Surrogate-model predictions

With surrogate r2SCAN+rVV10, we obtain for cubic Ge(110) deposited on scheelite-type HfGeO4(001) an interface separation energy of 0.5 J m-2. With surrogate r2SCAN+rVV10, we obtain for L12 ScRh3(100) deposited on bcc Na(110) an interface separation energy of 1.6 J m-2. With surrogate r2SCAN+rVV10, we obtain for P-3m1 Ta2C(0001) on R-3m As(0001) an interface separation energy of 2.4 J m-2. With surrogate r2SCAN+rVV10, we obtain for cubic LiZn(110) deposited on rhombohedral B6As(01-12) (remark: this method failed a lab check: work of separation) an interface separation energy of 2.3 J m-2. Calculations on cubic DyH2(110) deposited on B2 TiRe(100) with surrogate r2SCAN+rVV10 yield an interface separation energy of 3 J m-2. Calculations on P63/mmc Cr2AlC(0001) on R-3m BaTiF6(10-10) with surrogate r2SCAN+rVV10 (remark: this method failed a lab check: work of separation) yield an interface separation energy of 0.8 J m-2. Calculations on hexagonal ZrB2(10-11) deposited on cubic PtAl(100) with surrogate r2SCAN+rVV10 yield an interface separation energy of 3 J m-2. With surrogate r2SCAN+rVV10, we obtain for trigonal TiTe2(0001) deposited on hexagonal Pt2Si3(0001) an interface separation energy of 1.4 J m-2.